ML estimates for possibly hypothetical materials (not first-principles results)

cubic ZnFe$_{2}$O$_{4}$ (110)/tetragonal ZnSnAs$_{2}$ (110) stack
functional: ML-r²SCAN+rVV10 with HSE06 band edges
valence offset (film less substrate): -1.8 eV

R-3c AlF3(10-14) on Fd-3m Si(110)
functional: ML-r²SCAN+rVV10 with HSE06 band edges
valence offset (film less substrate): -7.1 eV

orthorhombic BiTaO$_{4}$ (110)/cubic ZnGa$_{2}$O$_{4}$ (111) stack
functional: ML-r²SCAN+rVV10 with HSE06 band edges
valence offset (film less substrate): -0.1 eV

tetragonal PrOCl (001)/hexagonal AgCoO$_{2}$ (0001) stack
functional: ML-r²SCAN+rVV10 with HSE06 band edges
remark: 4f levels left out
valence offset (film less substrate): -3.4 eV

P-4m2 AlInAs2(112) [zincblende (110)] on Pmn21 Cu2CdSiSe4(110)
functional: ML-r²SCAN+rVV10 with HSE06 band edges
valence offset (film less substrate): 0.3 eV

tetragonal BaHI (001)/tetragonal Rb$_{2}$HgO$_{2}$ (001) stack, fit 2
functional: ML-r²SCAN+rVV10 with HSE06 band edges
valence offset (film less substrate): -2.3 eV

cubic CuI (111)A/hexagonal YSF (0001) stack
functional: ML-r²SCAN+rVV10 with HSE06 band edges
valence offset (film less substrate): 1.7 eV

Pnma GdAlO3(110) on P-4m2 InGaSb2(112) [zincblende (110)]
functional: ML-r²SCAN+rVV10 with HSE06 band edges
remark: 4f levels left out
valence offset (film less substrate): -3.8 eV